1. sulvanite-type Cu3VSe4(110) with a hexagonal AuSn(0001) overlayer: ML-r2SCAN+rVV10 interface dipole 0.1 eV
2. orthorhombic Ga2CdV14Ca7O32 (Fddd, #70): ML-r2SCAN+U shifted to the HSE06 gap direct absorption coefficient at 589 nm 0 per μm
3. monoclinic CaCo2As2O8 (P21/c, #14), at 300 K: ML-r2SCAN+U heat-carrier mean free path (median) 12 nm
4. tetragonal Ni9ZrSb2 (P4/mmm, #123): ML-r2SCAN net magnetization 0.00 Bohr magnetons per atom